These calculated values have been blurred a little, so none is exact.

Method: approximate DFT-r2SCAN; property: strongest segregation energy; structure: As-doped hcp-Co at 650 K; value: -0.2 eV.
Our approximate DFT-r2SCAN estimate of the strongest segregation energy for H-doped Ru at 850 K is about -0.03 eV.
For I-doped Mo at 600 K, approximate DFT-r2SCAN gives the strongest segregation energy as -2.15 eV.
For the strongest segregation energy of Si-doped W at 900 K, approximate DFT-r2SCAN yields -2.2 eV.
Evaluating the strongest segregation energy for Tc-doped Au at 500 K with approximate DFT-r2SCAN gives -0.15 eV.
Within the approximate DFT-r2SCAN approximation, the strongest segregation energy for Pt-doped Ni at 550 K takes the value -0.49 eV.
Within the approximate DFT-r2SCAN approximation, the strongest segregation energy for Ag-doped W at 800 K takes the value -1.52 eV.
With exchange and correlation described by approximate DFT-r2SCAN, the strongest segregation energy for Zr-doped Ti at 550 K is about -0.46 eV.
Within the approximate DFT-r2SCAN approximation, the strongest segregation energy for Ca-doped Rh at 800 K takes the value -1.74 eV.
If approximate DFT-r2SCAN is used for Ag in Pt at 500 K, the resulting strongest segregation energy is -0.4 eV.
With exchange and correlation described by approximate DFT-r2SCAN, the strongest segregation energy for Zn-doped Al at 850 K is 0.1 eV.
Evaluating the strongest segregation energy for Zn-doped hcp-Co at 400 K with approximate DFT-r2SCAN gives about -0.28 eV.
At the approximate DFT-r2SCAN level, the strongest segregation energy for W-doped Ni at 700 K is about -0.24 eV.
The approximate DFT-r2SCAN functional places the strongest segregation energy for Ru-doped Ti at 400 K at about -1.04 eV.
Note that the approximate DFT-r2SCAN strongest segregation energy for Sb-doped W at 400 K is about -2.47 eV.
If approximate DFT-r2SCAN is used for N in hcp Co at 700 K, the resulting strongest segregation energy is about -0.4 eV.
Q: What is the approximate DFT-r2SCAN strongest segregation energy for vanadium-doped Ta at 900 K? A: -0.38 eV.
Applied to Cu-doped W at 450 K, approximate DFT-r2SCAN gives the strongest segregation energy as -1.6 eV.
